Approximate values from a learned model for possibly hypothetical materials.

compound; theory; remark; φ_Bn [eV]
NiB on AlGaN2(000-1); ML-r²SCAN with HSE06 band edges; this method failed a lab check; 1.54
La4Rh3/CdS(000-1) stack; ML-r²SCAN with HSE06 band edges; this method failed a lab check; -0.15
TiB2/Ge(001) stack; ML-r²SCAN with HSE06 band edges; this method failed a lab check; 0.56
Zr5Ge3/c-BN(110) stack; ML-r²SCAN with HSE06 band edges; this method failed a lab check; 2.92
NiAl/ZnO(10-10) stack; ML-r²SCAN with HSE06 band edges; this method failed a lab check; -0.21
ZrMo2 on Si(111), with segregated Sc; ML-r²SCAN with HSE06 band edges; this method failed a lab check; 0.28
RuGa/β-Ga2O3(001) stack; ML-r²SCAN with HSE06 band edges; this method failed a lab check; 0.85
Pd2Ge on Si(001); ML-r²SCAN with HSE06 band edges; this method failed a lab check; 0.58
Ir2Si on BAs(001); ML-r²SCAN with HSE06 band edges; this method failed a lab check; 1.38
BePd/Si(111) stack, with C segregation; ML-r²SCAN with HSE06 band edges; this method failed a lab check; 0.63
CoAl/H-terminated diamond(110) stack; ML-r²SCAN with HSE06 band edges; this method failed a lab check; 4.91
CaAg/ZnO(10-10) stack; ML-r²SCAN with HSE06 band edges; this method failed a lab check; -0.19